Surrogate-model predictions

{"formula": "4H-SiC", "case": "beryllium atom occupying a carbon lattice site complexed with a chlorine atom occupying a silicon lattice site", "xc": "surrogate HSE06", "complex binding energy for p-type limit, EF = Ev (> 0 is attractive) [eV]": 2.24}
{"formula": "m-HfO2", "case": "scandium atom occupying a hafnium lattice site complexed with an interstitial nitrogen atom", "xc": "estimated HSE06", "complex binding energy for neutral pair from neutral constituents (> 0 is attractive) [eV]": 2.57}
{"formula": "α-Al2O3", "case": "boron atom occupying an aluminum lattice site complexed with a magnesium atom occupying an aluminum lattice site", "xc": "estimated HSE06", "complex binding energy for (B_Al-Mg_Al)^{••} from B_Al^{••} + Mg_Al^{×} (> 0 is attractive) [eV]": 0.72}
{"formula": "gallium nitride GaN", "case": "germanium atom occupying a gallium lattice site complexed with a lanthanum atom occupying a gallium lattice site", "xc": "surrogate HSE06", "complex binding energy for neutral pair from neutral constituents (> 0 is attractive) [eV]": 0.11}
{"formula": "monoclinic ZrO2", "sg": "P21/c", "case": "lithium atom occupying a zirconium lattice site complexed with a scandium atom occupying a zirconium lattice site", "xc": "ML-HSE06", "complex binding energy for n-type limit, EF = Ec (> 0 is attractive) [eV]": -0.44}